However they are worded, all statements below give machine-learned estimates of the named method's results, not calculations or measurements. Some random noise has been added.

ML-HSE06 puts the Eb (positive = bound) for neutral defects for C on O's site next to P on O's site in cubic Y2O3 (Ia-3) at 3.0 eV.
System: W at an interstitial site at the plane of contact between Hf₅Ge₃ and SiGe(100) (remark: an idealized interface); functional: ML-r2SCAN; bulk-to-interface transfer energy (dopant energy at the best interface site minus that in the semiconductor): -3.1 eV.
Checked the ML-r2SCAN best-site segregation energy (interface minus semiconductor interior) for a substitutional C atom at the plane of contact between RhSi and SiGe(110) (remark: an idealized interface) and got -0.8 eV.
We consider Al(111) in contact with MgF₂(110) (rutile type) across an interface containing an amount of Cl equivalent to 0.17 ML (remark: not checked against measurements), for which the ML-r2SCAN interfacial work of separation is about 0.27 J/m2.
Question: For F on S's site next to Sc on W's site in 2H-WS2 (P63/mmc), what is the binding energy E_b for neutral pair from neutral constituents (positive if bound) in ML-HSE06? Answer: 2.1 eV.
If you need the interfacial segregation energy for In on the Si sublattice at the SiGe(100) face beneath a layer of BeCu (remark: an idealized interface), ML-r2SCAN gives -0.48 eV.
For Mo on Ge's site next to interstitial Ta in diamond-cubic Ge (Fd-3m), the pair binding energy for neutral defects (energy released on pairing) expected from ML-HSE06 is about 2.6 eV.
The table lists the ML-HSE06 binding energy (positive if they attract) (between neutral defects) for a Cl–Si defect pair (Cl_Ge–Si_Ge) in germanium as 0.2 eV.
Based on ML-HSE06, the binding energy E_b (neutral defects, positive means attraction) for a substitutional H impurity at the As site paired with a substitutional Ag impurity at the Al site in aluminium arsenide is estimated at about 2.0 eV.
Applied to Br on Ge's site next to Re on Si's site in zinc-blende SiGe (F-43m, an ordered alloy), ML-HSE06 gives the pairing energy for neutral pair from neutral constituents (isolated defects minus complex) as 1.68 eV.
The entry for one F atom in an interstitial position at the interface that Si(100) forms with Pb (remark: an idealized interface) records the ML-r2SCAN dopant segregation energy as about -2.3 eV.
Evaluating the binding energy E$_{b}$ (> 0 is attractive) for neutral defects for the Al$_\text{W}$–Zn$_\text{W}$ pair in 2H-S$_{2}$W with ML-HSE06 gives about 0.9 eV.
